1. triclinic Gd6Al2PdAu3O24 (P-1): ML-r²SCAN+U hole effective mass 8 m_0
2. Ca4MgS5 (I4/m), neutral Mg vacancy, Mg-rich: ML-r2SCAN E_form 5.8 eV
3. cubic SrCu3Ni4O12 (Im-3), (110)-oriented surface: ML-r2SCAN electron work function 6.1 eV
4. orthorhombic Li3InP2 (Pmn2_1), (010)-oriented surface: ML-r2SCAN surface energy 0.5 J m-2
5. AlxGa1−xAs (x = 0.625)/GaAs (substrate: InP(001)): ML-HSE06 with spin–orbit coupling (remark: this method failed a lab check) E_c(second layer) - E_c(first layer) -0.5 eV
6. Cs2ZnSe2 (Ibam), temperature: 300: ML-r2SCAN isotropic average of the lattice thermal conductivity tensor at 300 K without isotopic disorder (phonon Boltzmann equation, r2SCAN meta-GGA) 0.8 W/mK
7. orthorhombic CeCdTl (Pnnm): ML-r2SCAN estimated energy band gap 0.0 eV
8. R3m NiS(11-20) on P63/mmc Hf(0001): ML-r²SCAN+rVV10 (remark: this method failed a lab check) work of separation 4.3 J m-2
9. rhombohedral CsGe2AsS4 (R-3m), (01-15)-oriented surface: ML-r2SCAN surface energy 0.1 J m-2
10. hexagonal Li2GeS3 (lithium metathiogermanate) (P6_1), Li vacancy hopping, ion charge: 2, path: the easiest: ML-r²SCAN on a learned potential's paths barrier height for migration 0.4 eV
11. Ir (001)/NaF (110) (rock salt structure) interface: ML-r²SCAN+rVV10 with HSE06 band edges barrier height Φ_Bn 4.0 eV
12. VTiAs (Pnma): ML-HSE06 estimated energy band gap 0.0 eV
13. YZn3As3 (P63/mmc), As migration by the interstitial mechanism, path: the easiest: ML-HSE06 on a learned potential's paths barrier height for migration 0.6 eV
14. tetragonal BeTeGe2As4 (I-4), As vacancy (V_As): ML-DD-RSH-CAM (remark: further charges may be stable) (0/-) level relative to the valence band maximum 0.2 eV
15. tetragonal V3Si2PO12 (P-4m2): ML-r²SCAN+U hole effective mass 10 m_0
16. In0.59Ga0.34K0.07O1.43 glass: ML-r2SCAN (remark: a learned potential made the glass) total dielectric constant (electronic + ionic) 14